Machine-learning estimates for known or invented materials

(0001)-oriented KNiInCl₆ surface (space group P312), from the bulk band edges by ML-HSE06 hybrid DFT → ionisation energy 6.8 eV
(011)-oriented Ba₂InIrO₆ surface (space group P2₁/c), from the bulk band edges by ML-HSE06 hybrid DFT → ionisation energy 4.9 eV
(101)-oriented SrMnAsF surface (space group C2/c), from the bulk band edges by ML-r2SCAN meta-GGA → ionisation energy 3.6 eV
(111)-oriented ZrSi₄CN₈ surface (space group Pmm2), from the bulk band edges by ML-r2SCAN+rVV10 → ionisation energy 5.9 eV
CaRu2O6 (space group P-31m), (0001) surface, from the bulk band edges by ML-HSE06 hybrid DFT → ionisation energy 7.7 eV
TlSbF6 (space group R-3m), (10-11) surface, from the bulk band edges by ML-HSE06 hybrid DFT → ionisation energy 9.1 eV
(10-2)-oriented C₁₀H₂₄N₂O₂ surface (space group P2₁), from the bulk band edges by ML-HSE06 hybrid DFT → ionisation energy 6.3 eV
(011)-oriented NbMgF₆ surface (space group P-1), from the bulk band edges by ML-HSE06 hybrid DFT → ionisation energy 6.7 eV
TiSnSe3 (space group Pnma), (100) surface, from the bulk band edges by ML-r2SCAN+rVV10 → ionisation energy 4.9 eV
(101)-oriented ordered Sr₂In₀.₅Ga₀.₅SbSe₆ surface (space group P-4m2), from the bulk band edges by ML-HSE06 hybrid DFT → ionisation energy 5.7 eV
SeSi2O6 (space group C2/c), (021) surface, from the bulk band edges by ML-HSE06 hybrid DFT → ionisation energy 8.9 eV
Mn2SiO4 (space group Pnma), (011) surface, from the bulk band edges by ML-HSE06 hybrid DFT → ionisation energy 5.5 eV
C6H12N2O6P2Zn2 (space group P21/c), (011) surface, from the bulk band edges by ML-HSE06 hybrid DFT → ionisation energy 7.0 eV
(101)-oriented YTa₂O₅N surface (space group Pc), from the bulk band edges by ML-HSE06 hybrid DFT → ionisation energy 7.2 eV
(001)-oriented Ca₂ZnO₃ surface (space group C2/c), from the bulk band edges by ML-HSE06 hybrid DFT → ionisation energy 5.8 eV
(001)-oriented Ba₈Ti₇F₄₆ surface (space group C2), from the bulk band edges by ML-r2SCAN meta-GGA → ionisation energy 9.1 eV